Estimates, from a fitted model

Columns: ML-estimated highest phonon frequency [cm⁻¹]; ML-estimated thermal conductivity [W/(m K)]; ML-estimated formation enthalpy [eV/atom]; ML-estimated polycrystalline bulk modulus [GPa]
Ni2O: 470 23.9 -0.62 179
Cs2F18Li4Si3: 840 1.33 -3.4 20.9
CoDyTi2: 260 7.8 -0.18 86
Co4H6O7: 3500 5.6 -1.1 63
CsH3Ni: 1500 8.5 -0.20 18.6
Y0.04Tm0.96MnO3: 670 2.75 -3.1 172
Ca0.8Mg0.2H2: 1400 4.82 -0.53 48.3
FeH6Te2: 2300 3.32 0.02 18.3